ML-HSE gives Hf3Mn2Cu3O13 in R-3 an estimated band-gap energy of 2.7 eV.
ML-HSE predicts that GaNaF₄ in P3₁ has an estimated band-gap energy of 7.9 eV.
ML-HSE predicts that Fe₂CaO₅ in Cmcm has an estimated band-gap energy of 0.0 eV.
ML-G0W0 with spin-orbit coupling predicts that Ta₄Sr₈S₉O₉ in P6₃/m has an estimated band-gap energy of 4.2 eV.
ML-HSE predicts that Ba₂CdO₆H₆ in P2₁/c has an estimated band-gap energy of 5.1 eV.
ML-HSE gives RbSbP₂O₈ in P-3 an estimated band-gap energy of 5.2 eV.
ML-HSE gives TiTb₂O₅ in P2/c (remark: 4f levels left out) an estimated band-gap energy of 5.2 eV.
ML-HSE gives Pb₂BaRb₂S₄ in C2/m an estimated band-gap energy of 1.9 eV.